Compound; Space group; Case; Functional; Result
SnMg14Se16; I4/mmm; -; ML-r²SCAN+rVV10; mean κ_lat at room temperature with no phonon–isotope scattering (r2SCAN phonon BTE) 4 W m⁻¹ K⁻¹
Zn3P2O8; P21/c; T = 300 K; ML-DFT-r2SCAN; isotope-pure lattice thermal conductivity (LTC) 1.5 W m⁻¹ K⁻¹
NbAg7S6; Pnnm; T = 300 K; ML-DFT-r2SCAN; isotope-pure lattice thermal conductivity (LTC) 0.3 W m⁻¹ K⁻¹
Rb2ZnI4; P21/m; -; ML-r²SCAN+rVV10; mean κ_lat at room temperature with no phonon–isotope scattering (r2SCAN phonon BTE) 0.27 W m⁻¹ K⁻¹